Machine-learning estimates, not calculations

We ran estimated HSE06 on interstitial F next to interstitial O in bixbyite In2O3 (remark: shallow levels aren't counted) and found that its transition level above valence band (+1/0) is 1.03 eV.

We ran ML-predicted HSE06 on Mo on Ga's site next to interstitial Cu in wurtzite GaN (remark: shallow levels aren't counted) and found that its +2/+1 ionization level above the VBM is 1.96 eV.

When interstitial As atoms, q = +3 in HfO2 in Pca21 (polar orthorhombic) is calculated with estimated r2SCAN, the long-range migration barrier is 1.87 eV.

When substitutional hafnium on the gallium sublattice next to a C_i interstitial in β-Ga2O3 is calculated with estimated HSE06, the binding energy (attraction positive) for Hf_Ga(+1) + C_i(+1) → Hf_Ga–C_i(+2) is -0.48 eV.

We ran ML-predicted HSE06 on the Li_Al-Si_Al pair in α-Al2O3 in R-3c (remark: shallow levels aren't counted) and found that its ε(-1/-3) − E_V is 7.77 eV.

We ran ML-estimated HSE06 on F on As's site next to Te on As's site in zinc-blende GaAs and found that its equilibrium binding energy at the conduction band's bottom is 1.11 eV.

When a vanadium interstitial defect paired with a Re-for-Si substitution in β-Si3N4 in P63/m, #176 is calculated with estimated HSE06 (remark: shallow levels aren't counted), the (4+/3+) transition level above the valence band is 0.38 eV.

When one K atom in an interstitial position next to As at a site normally held by O in MgO in Fm-3m is calculated with surrogate HSE06 (remark: shallow levels aren't counted), the +1/0 thermodynamic level (from VBM) is 2.6 eV.

We ran estimated HSE06 on the nearest-neighbour configuration of one P atom in place of a host Ti atom and the N-on-O substitution in anatase TiO2 and found that its binding energy for N_O(+7) + P_Ti(+1) → N_O–P_Ti(+8) is 0.35 eV.

We ran ML-estimated HSE06 on Bi on C's site next to a vacancy of Si in 4H-SiC in P63mc and found that its fixed-charge binding energy for Bi_C(+1) + v_Si(0) → Bi_C–v_Si(+1) is 4.44 eV.

When a complex of gallium replacing a lanthanum atom and zinc in place of one lanthanum atom in A-type La2O3 is calculated with ML-estimated HSE06, the association energy for Ga_La(0) + Zn_La(+1) → Ga_La–Zn_La(+1) is 0.54 eV.

We ran ML-HSE06 on a complex of a B atom occupying a La site and substitutional Zn on the La sublattice in rhombohedral LaAlO3 and found that its binding energy for all-neutral constituents is 0.72 eV.

When the Si vacancy beside Sc replacing a Si atom in α-quartz SiO2 in P3221 is calculated with estimated HSE06, the energy gain upon Sc_Si(+1) + v_Si(0) → Sc_Si–v_Si(+1) is 3.63 eV.

We ran estimated HSE06 on substitutional Ca on the Ge sublattice paired with Ga on the Ge site in germanium and found that its binding energy for all-neutral constituents is 0.67 eV.

When the W_Zr-Mn_i pair in monoclinic ZrO2 is calculated with estimated HSE06, the reaction energy gain for W_Zr(+2) + Mn_i(+4) → W_Zr–Mn_i(+6) is -1.24 eV.

We ran surrogate HSE06 on a nearest-neighbor pair of Hf replacing an Al atom and As in place of one N atom in wurtzite AlN in P63mc (remark: shallow levels aren't counted) and found that its thermodynamic 0/-1 level above the valence band is 5.12 eV.

We ran ML-HSE06 on a hafnium atom occupying a zinc site paired with substitutional silicon on the zinc sublattice in B4 ZnO and found that its binding energy (positive if they attract) (Hf_Zn(+2) + Si_Zn(+2) → Hf_Zn–Si_Zn(+4)) is -1.67 eV.

We ran estimated HSE06 on the first-neighbour pair formed by the Mg_W substitutional defect and the P-on-W substitution in bulk 2H-WSe2 and found that its energy lowering upon pairing, Mg_W(-1) + P_W(-1) → Mg_W–P_W(-2) is 0.5 eV.

When the Mg_Si-N_Si complex in diamond cubic Si in Fd-3m is calculated with surrogate HSE06 (remark: shallow levels aren't counted), the transition level for 0/-1 relative to the VBM is 0.31 eV.

We ran ML-predicted HSE06 on diffusing Zr interstitials carrying total charge 0 in zinc-blende GaSb and found that its migration enthalpy is 1.46 eV.

We ran surrogate HSE06 on As on O's site next to interstitial N in wurtzite BeO and found that its binding energy of the -4 complex is -0.63 eV.

When an interstitial Co atom in the first coordination shell of As at a site normally held by C in diamond is calculated with estimated HSE06 (remark: shallow levels aren't counted), the distance of the +2/+1 level below the conduction band is 2.94 eV.

We ran ML-estimated HSE06 on an iron atom at an interstitial site beside copper on the oxygen site in cuprite Cu2O and found that its binding energy associated with Cu_O(+1) + Fe_i(+2) → Cu_O–Fe_i(+3) is -0.07 eV.

When the complex formed by vanadium in an interstitial position and a niobium substitutional on indium in ZB InP is calculated with ML-estimated DFT-HSE06, the binding energy (positive if they attract) (between neutral defects) is 0.81 eV.

We ran surrogate HSE06 on diffusing Fe interstitials carrying total charge +3 in Si2N2O in Cmc21 (orthorhombic) and found that its diffusion barrier is 0.7 eV.

We ran surrogate HSE06 on the Ta_Hf-Na_i pair in Hf0.5Zr0.5O2 in hafnia's polar orthorhombic form, with Hf and Zr in alternate (001) planes (remark: shallow levels aren't counted) and found that its -2/-3 thermodynamic level (from VBM) is 5.36 eV.

When O-site C with an adjacent O vacancy, q = -2 in ZrSiO4 (zircon-type) is calculated with surrogate r2SCAN, the rate-limiting migration barrier is 3.91 eV.

We ran ML-predicted HSE06 on As on Ge's site next to Zn on Si's site in zinc-blende SiGe in F-43m (an ordered alloy) (remark: shallow levels aren't counted) and found that its E(0/-1) − E_VBM is 0.08 eV.

We ran surrogate HSE06 on an extra, interstitial Li atom beside Ti on the B site in hexagonal BN and found that its reaction energy gain for Ti_B(0) + Li_i(+1) → Ti_B–Li_i(+1) is 0.92 eV.

We ran ML-predicted HSE06 on selenium on the oxygen site next to a N_i interstitial in zircon-type HfSiO4 and found that its stabilization energy of the pair in Se_O(0) + N_i(+2) → Se_O–N_i(+2) is 0.84 eV.